Surrogate-model predictions

Formula; Space group; System; Functional; Remark; Result
wurtzite AlN; -; Be at an interstitial site as a nearest neighbour of an extra Co atom between lattice sites; surrogate HSE06; shallow levels aren't counted; position of the +1/0 level above the VBM 4.56 eV
HfO2; Pca21; Li_Hf substitution beside substitutional Al on the Hf sublattice; surrogate HSE06; shallow levels aren't counted; (-2/-4) level measured from the valence band maximum 2.14 eV
4H-silicon carbide; P6₃mc; Al replacing Si neighboring an interstitial vanadium atom; ML-estimated HSE06; shallow levels aren't counted; transition level ε(+/0) measured from the VBM 1.97 eV
α-Al2O3; -; Sn at an Al site next to a Li_i interstitial; surrogate HSE06; shallow levels aren't counted; transition level above valence band (+2/0) 5.2 eV
β-Ga2O3; -; single Na interstitial directly beside a single Li atom replacing Ga; ML-predicted HSE06; shallow levels aren't counted; ε(0/-1) referenced to the valence band edge 1.08 eV
monoclinic ZrO2; -; lithium in place of one zirconium atom beside gallium substituting for zirconium; ML-estimated HSE06; shallow levels aren't counted; +1/0 charge-state transition energy above the VBM 0.63 eV
alpha-quartz SiO2; P3221; Cd_Si-Hf_Si pair; ML-estimated HSE06; shallow levels aren't counted; -1/-2 level, VBM-referenced 3.25 eV